Surrogate-model predictions

Crystal & Space group & System & Theory & Remark & Result \\
\hline
2H-AlN & - & substitutional Ti on the Al site next to substitutional In on the Al site & ML-estimated HSE06 & shallow levels aren't counted & trap level Et − Ev (+/0) 3.56 eV \\
sapphire (Al2O3) & - & vacant O site next to substitutional Sn on the Al site & ML-estimated HSE06 & - & binding energy Eb for neutral defects (positive = bound) 2.37 eV \\
c-Si & - & Ga substitutional next to an Al substitutional & ML-HSE06 & shallow levels aren't counted & trap level Et − Ev (−/2−) 0.85 eV \\
hexagonal La2O3 & P-3m1 & C on O's site next to interstitial Cl & ML-predicted HSE06 & shallow levels aren't counted & trap level Et − Ev (5+/3+) 2.45 eV \\